All values below are estimates from a machine-learned model of what the named method would give, not calculations or measurements. Some random noise has been added.

The surrogate HSE06 complex binding energy (sum of the two neutral formation energies minus that of the neutral pair) for the nearest-neighbour pair of one S atom in place of a host O atom and the F-on-O substitution in TiO2 (P42/mnm) is about 0.3 eV.
When the Cl_O substitutional defect and a single Sb atom replacing O side by side in La2O3 (P-3m1) is treated with surrogate HSE06, the defect binding energy (pair and separate parts all uncharged, positive means bound) is 2.3 eV.
Within the surrogate r2SCAN+rVV10 approximation, the relaxed work of adhesion for an overlayer of Fe(110) on SrF2(111) (fluorite structure) with 5.8 F atoms per square nanometre at the buried interface (remark: this method failed a lab check: a work of adhesion's change between two substrates) takes the value 0.6 J/m².
For Ge containing interstitial Cu and a single Pd interstitial as nearest neighbours, we find the surrogate HSE06 binding energy (cost of moving the two defects far apart, all species neutral) to be 0.4 eV.
If you need the pairwise binding energy for bixbyite Y2O3 containing substitutional Ca on the Y site and interstitial Ag as nearest neighbours (remark: all defects neutral), surrogate HSE06 gives 5.40 eV.
The surrogate r2SCAN data give the best-site segregation energy for the N interstitial at the boundary between Ge(110) and a film of NbSi2 (CrSi2 type) (remark: an idealized interface) as about -2.3 eV.
Turning to the Be (hcp)/Ge(110) heterointerface hosting a single Zn atom replacing Ge (remark: an idealized interface), the surrogate r2SCAN segregation energy per dopant atom amounts to about -1.2 eV.
In the surrogate r2SCAN description of the Bi_Ge substitutional defect at the interface of Ge(001) with an overlayer of Pt3Si (cementite type) (remark: an idealized interface), the segregation energy (minimum dopant energy over interface sites minus its energy within the semiconductor) is -1.5 eV.
For Ag at a site normally held by Ge directly beside an extra S atom between lattice sites in germanium, we find the surrogate HSE06 neutral-pair binding energy to be about 0.9 eV.
